Surrogate-model predictions

Task: estimate the ML-r²SCAN+rVV10 result for hexagonal TaSi2(0001)/cubic ErAs(100).
Answer: work of separation 2.06 J m-2

Task: estimate the ML-r²SCAN+rVV10 result for tetragonal Pt2Si(100)/cubic PrPt2(100).
Answer: work of separation 3.14 J m-2

Task: estimate the ML-r²SCAN+rVV10 result for trigonal Ta2C(0001)/cubic HfC(100).
Answer: work of separation 3.63 J m-2

Q: What does ML-r²SCAN+rVV10 give for cubic YbHg(111)/orthorhombic RuAl2(111) (remark: this method failed a lab check: work of separation)?
A: The work of separation is 2.1 J m-2.

Task: estimate the ML-r²SCAN+rVV10 result for P63/mmc V2AlC(0001) on R-3m RbTbSe2(0001) (remark: this method failed a lab check: work of separation).
Answer: work of separation 0.55 J m-2

Q: What does ML-r²SCAN+rVV10 give for Mo(110)/Li-terminated LiAlO2(101) (remark: this method failed a lab check: a work of adhesion's change between two substrates)?
A: The work of separation is 0.9 J m-2.

Q: What does ML-r²SCAN+rVV10 give for orthorhombic Zr3AlN(010)/orthorhombic TaB(001)?
A: The work of separation is 5.34 J m-2.

Q: What does ML-r²SCAN+rVV10 give for cubic SrO(100)/cubic Cu3VSe4(100)?
A: The work of separation is 0.97 J m-2.

Q: What does ML-r²SCAN+rVV10 give for C2/m Pt3Si(10-1) on I4/mmm Sr2TiO4(001) (remark: this method failed a lab check: work of separation)?
A: The work of separation is 1.78 J m-2.

Task: estimate the ML-r²SCAN+rVV10 result for cubic HfMo2(111)/hexagonal AlTi4N3(0001).
Answer: work of separation 5.84 J m-2

Q: What does ML-r²SCAN+rVV10 give for cubic FeCo(110)/trigonal SrZn2As2(10-11) (remark: this method failed a lab check: work of separation)?
A: The work of separation is 1.69 J m-2.

Task: estimate the ML-r²SCAN+rVV10 result for monoclinic Pt6Si5(001)/trigonal BaMg2Bi2(10-11) (remark: this method failed a lab check: work of separation).
Answer: work of separation 1.43 J m-2

Q: What does ML-r²SCAN+rVV10 give for W(100) (Im-3m)/SiC(110) (F-43m) (remark: this method failed a lab check: work of separation)?
A: The work of separation is 4.5 J m-2.

Task: estimate the ML-r²SCAN+rVV10 result for cubic Mg2Ge(110)/tetragonal CuInTe2(001).
Answer: work of separation 1.12 J m-2

Q: What does ML-r²SCAN+rVV10 give for P63/mmc Ta3AlC2(0001) on P42/mnm RuO2(100)?
A: The work of separation is 4.92 J m-2.

Q: What does ML-r²SCAN+rVV10 give for hexagonal LaCu2(10-11)/tetragonal Cr5B3(001)?
A: The work of separation is 3.16 J m-2.

Task: estimate the ML-r²SCAN+rVV10 result for cubic Ir(110)/orthorhombic FeP2(010) (remark: this method failed a lab check: work of separation).
Answer: work of separation 4.17 J m-2

Q: What does ML-r²SCAN+rVV10 give for Pm-3m SmRh(111) on Cmcm CaTi2O4(001)?
A: The work of separation is 2.41 J m-2.

Q: What does ML-r²SCAN+rVV10 give for R-3m NaYS2(0001) on P63/mmc ScAl3C3(0001)?
A: The work of separation is 1.93 J m-2.

Task: estimate the ML-r²SCAN+rVV10 result for tetragonal TiAl3(001)/cubic InSb(110) (remark: this method failed a lab check: work of separation).
Answer: work of separation 1.76 J m-2

Q: What does ML-r²SCAN+rVV10 give for orthorhombic NiGe(101)/cubic NiAl(111)?
A: The work of separation is 3.37 J m-2.

Task: estimate the ML-r²SCAN+rVV10 result for orthorhombic Ba2In2O5(100)/rhombohedral RbTbS2(10-14).
Answer: work of separation 1.3 J m-2

Task: estimate the ML-r²SCAN+rVV10 result for Fd-3m TiW(111) [bcc (111)] on I4/mmm In(110).
Answer: work of separation 2.89 J m-2

Q: What does ML-r²SCAN+rVV10 give for Imm2 Cu2GeTe3(010) on Fm-3m Co2MnSi(111)?
A: The work of separation is 2.35 J m-2.